La3Ti4Ni6Rh3 (space group Cm, No. 8) by ML-DFT (r2SCAN) => modulus of rigidity 37 GPa